Estimates for ideal, clean interfaces

formula  functional  remark  work of separation per unit area [J/m²]
Fm-3m PbSe (100) with an I4/mmm NbGa3 (001) overlayer  ML-predicted r2SCAN+rVV10  this method failed a lab check: work of separation  1.26
Fm-3m NaBr (110) with a Fd-3m YNi2 (100) overlayer  ML-predicted r2SCAN+rVV10  this method failed a lab check: work of separation  0.7
P4/nmm LaOBr (001) with a R-3m CuRhO2 (01-12) overlayer  ML-predicted r2SCAN+rVV10  -  0.56
F-43m AlP (110) with a Pnma Ca3SiO (001) overlayer  ML-predicted r2SCAN+rVV10  -  1.21